crystal  theory  remark  Young's modulus [GPa]
amorphous B44Si26Al22La8 oxide  ML-r2SCAN+rVV10  a learned potential made the glass  56
non-crystalline magnesium-copper (67 at.% Mg and 33 at.% Cu)  ML-r2SCAN  a learned potential made the glass; the modulus is about 15% above a fully relaxed glass's  51.8
Zn-Mg-Ge-Sn-O glass (cation ratio Zn:Mg:Ge:Sn = 44:36:17:3)  ML-r2SCAN+rVV10  a learned potential made the glass  101
Y-B-Ti-O glass (cation ratio Y:B:Ti = 71:21:8)  ML-r2SCAN+rVV10  a learned potential made the glass  106
amorphous Hf45Si30Cu25 oxide  ML-r2SCAN+rVV10  a learned potential made the glass  103
W/Ga-doped GeO$_{2}$ glass (10 cation % W and 7 cation % Ga)  ML-r2SCAN+rVV10  a learned potential made the glass  42.0
scandium-germanium-selenium glass (39 at.% Sc, 37 at.% Ge and 24 at.% Se)  ML-r2SCAN+rVV10  a learned potential made the glass  69
B-Zn-Si-Ge-O glass (cation ratio B:Zn:Si:Ge = 36:31:17:16)  ML-r2SCAN+rVV10  a learned potential made the glass  58
Si-Mg-Al-O glass (cation ratio Si:Mg:Al = 45:40:15)  ML-r2SCAN+rVV10  a learned potential made the glass  98
Hf-Nb-La-Si-O glass (cation ratio Hf:Nb:La:Si = 40:39:15:6)  ML-r2SCAN+rVV10  a learned potential made the glass  98
germanium-tellurium-selenium glass (10 at.% Ge, 33 at.% Te and 57 at.% Se)  ML-r2SCAN+rVV10  a learned potential made the glass  15.7
non-crystalline cobalt-iron-tantalum-boron (44 at.% Co, 25 at.% Fe, 11 at.% Ta and 20 at.% B)  ML-r2SCAN  a learned potential made the glass; the modulus is about 15% above a fully relaxed glass's  185